# Predictions of a model fitted to DFT for possibly hypothetical materials (not calculations)

We ran ML-r²SCAN on the VPt/CdZnTe2(110) interface and found that its interfacial energy γ is 1.13 J/m2. We ran ML-r²SCAN on the Ti5Ge3/GaAs(110) interface and found that its interfacial energy γ is 0.56 J/m2. We ran ML-r²SCAN on the Ti2AlC/4H-SiC(0001) interface and found that its interfacial energy γ is -1.07 J/m2. When the ScSb/Cd2SeTe(001) interface is calculated with ML-r²SCAN, the interfacial energy γ is -0.37 J/m2.